Properties predicted by machine learning for possibly hypothetical materials

When BiB3O6 (space group C2/c) (at 300 K) is calculated with ML-r2SCAN, the median phonon MFP for thermal transport is 6.0 nm.

When monoclinic SrMg3As2P2O14 (space group P21/c, no. 14) (T/K = 300) is calculated with ML-r2SCAN+U, the median phonon MFP for thermal transport is 24.3 nm.

When triclinic Na2CrSn2BiTe8 (space group P-1, no. 2) (T/K = 300) is calculated with ML-r2SCAN, the median phonon MFP for thermal transport is 14.0 nm.

When GaSb4F13 (space group I-4) (at 300 K) is calculated with ML-r2SCAN, the median phonon MFP for thermal transport is 3.30 nm.

We ran ML-r2SCAN on Na2Nb2SeS3 (space group P3m1) (at 300 K) and found that its median phonon MFP for thermal transport is 28.9 nm.

When triclinic Sc3O5 (space group P-1, no. 2) (T/K = 300) is calculated with ML-r2SCAN, the median phonon MFP for thermal transport is 27.6 nm.

We ran ML-r2SCAN+rVV10 on orthorhombic BiSI (space group Pmmn, no. 59) (T/K = 300) and found that its median phonon MFP for thermal transport is 11.1 nm.

When monoclinic Ba4Zr4O11 (space group Pm, no. 6) (T/K = 300) is calculated with ML-r2SCAN, the median phonon MFP for thermal transport is 12.7 nm.